Estimates, from a fitted model

For each compound: ML-estimated ionization energy [electron volts]; ML-estimated characteristic Debye temperature [K]; ML-estimated microhardness [GPa]
K9Pr3Ga2Br24: 6.99, 150, 0.63
Pb5Se2I6: 6.00, 120, 0.47
Cs2BeF4: 7.92, 190, 1.3
Na3BAs2 (C2/c): 3.83, 220, 1.9
NiSbSe3: 5.51, 190, 2.0
Sc0.02Ar0.98: 12.44, 99, 0.33
CdI: 6.08, 120, 0.39
SCl2: 7.22, 150, 0.57